Estimated by a model fitted to DFT

Crystal & Functional & Work of separation [J/m²] \\
\hline
orthorhombic Bi$_2$GeO$_5$ (100) covered by tetragonal ZnAl$_2$Se$_4$ (001) & ML-estimated r²SCAN+rVV10 & 1.41 \\
tetragonal Ti$_4$O$_5$ (101) covered by cubic Cu (100) & ML-estimated r²SCAN+rVV10 & 2.84 \\
orthorhombic P (010) covered by orthorhombic In$_4$Te$_3$ (010) & ML-estimated r²SCAN+rVV10 & 0.21 \\
Pbcn Mo2C(101) on I4/mmm TiH2(101) & ML-estimated r²SCAN+rVV10 & 3.1 \\